{"compound": "As4Ca3Tl2", "space_group": "Pnnm, orthorhombic", "system": "one calcium and one thallium atom with their lattice sites swapped, charge: 0", "method": "ML-r2SCAN+rVV10", "formation energy of a close antisite pair [eV]": 1.36}
{"compound": "Ge6Ta2W", "space_group": "I-42d, tetragonal", "system": "one germanium and one tungsten atom with their lattice sites swapped, charge: 0", "method": "ML-r2SCAN", "formation energy of a close antisite pair [eV]": 2.47}
{"compound": "LaZn4", "space_group": "Pnma, orthorhombic", "system": "one zinc and one lanthanum atom with their lattice sites swapped, charge: 0", "method": "ML-r2SCAN", "formation energy of a close antisite pair [eV]": 2.70}
{"compound": "Fe3Nb5", "space_group": "I4/mcm, tetragonal", "system": "one iron and one niobium atom with their lattice sites swapped, charge: 0", "method": "ML-r2SCAN", "formation energy of a close antisite pair [eV]": 0.69}
{"compound": "Al3Ba2Ni2", "space_group": "C2/m, monoclinic", "system": "one aluminum and one nickel atom with their lattice sites swapped, charge: 0", "method": "ML-r2SCAN", "formation energy of a close antisite pair [eV]": 1.21}
{"compound": "LiO2Tc", "space_group": "P63/mmc, hexagonal", "system": "one lithium and one technetium atom with their lattice sites swapped, charge: 0", "method": "ML-r2SCAN", "formation energy of a close antisite pair [eV]": 2.03}
{"compound": "CaMgO6Si2", "space_group": "C2/c, monoclinic", "system": "one calcium and one magnesium atom with their lattice sites swapped, charge: 0", "method": "ML-r2SCAN", "formation energy of a close antisite pair [eV]": 1.33}
{"compound": "Sn2O4Se", "space_group": "Cm", "system": "Sn and Se on each other's sites, charge: 0", "method": "ML-r2SCAN", "formation energy of a close antisite pair [eV]": 3.84}